Task: estimate the ML-r2SCAN+rVV10 result for PtNa<sub>2</sub>Ge (#139).
Answer: predicted band gap 0.00 eV

Task: estimate the ML-r2SCAN+rVV10 with HSE06 band edges result for a film of tetragonal NbP(001) on tetragonal AlInP<sub>2</sub>(001) [zincblende (100)] (remark: this method failed a lab check).
Answer: electron barrier 1.08 eV

Q: What does ML-DFT-r2SCAN give for a largely disordered LaMo/amorphous HfO<sub>2</sub> stack, interfacial oxygen 7 nm⁻² (remark: a learned potential made the glass; this method failed a lab check)?
A: The effective work function is 3.27 eV.

Q: What does ML-DFT-r2SCAN give for the Sr–Sn antisite pair in SnSr<sub>2</sub> (#225) (charge: 0)?
A: The energy to exchange two nearby atoms is 4.74 eV.

Task: estimate the ML-DFT-HSE06 result for a native Cd interstitial in CdBeSe<sub>2</sub> (#115) (remark: further charges may be stable).
Answer: transition level above valence band (+1/0) 2.05 eV

Task: estimate the ML-DFT-r2SCAN result for a Fe<sub>3</sub>Ga/amorphous HfO<sub>2</sub> stack (remark: a learned potential made the glass).
Answer: unrelaxed work of separation 1.34 J/m²

Q: What does ML-DFT-r2SCAN give for Ni6Be2C (Fm-3m)?
A: The shear modulus is 89 GPa.

Task: estimate the ML-DFT-r2SCAN result for CoAuF<sub>5</sub> (#15).
Answer: shear modulus 17.9 GPa

Task: estimate the ML-DFT-HSE06 result for NbV<sub>3</sub>Ba<sub>4</sub>O<sub>12</sub> (#166).
Answer: predicted band gap 1.79 eV

Q: What does ML-DFT-r2SCAN give for AlZr<sub>9</sub>V<sub>2</sub> (#123)?
A: The bulk modulus is 94 GPa.

Task: estimate the ML-DFT-HSE06 result for Ba on the In site in barium indium tantalate (#12) (remark: further charges may be stable).
Answer: transition level above valence band (0/-1) 0.84 eV

Q: What does ML-DFT-PBEsol give for the Hg<sub>2</sub>AgZr<sub>5</sub> (110) surface (#140)?
A: The surface energy is 1.64 J/m2.